Sb(0001)/single-layer PdS₂ junction by ML-r2SCAN+rVV10 -> unrelaxed work of separation 0.3 J/m²
NiAl(110)/single-layer Sb₂Te₃ junction by ML-r2SCAN+rVV10 -> unrelaxed work of separation 1.0 J/m²
Nb(100)/single-layer Bi₂Se₃ junction by ML-r2SCAN+rVV10 -> unrelaxed work of separation 5.6 J/m²
NiSi₂(110)/single-layer GaSe junction by ML-r2SCAN+rVV10 -> unrelaxed work of separation 0.3 J/m²
monolayer WSi2N4 on Td-MoTe2 by ML-r2SCAN+rVV10 -> unrelaxed work of separation 0.3 J/m²
Co(101̄0)/single-layer PdSe₂ junction by ML-r2SCAN+rVV10 -> unrelaxed work of separation 3.6 J/m²
monolayer WS2 on NiSi2(110) by ML-r2SCAN+rVV10 -> unrelaxed work of separation 0.4 J/m²
Ag(110)/single-layer ZrSe₃ junction by ML-r2SCAN+rVV10 -> unrelaxed work of separation 1.2 J/m²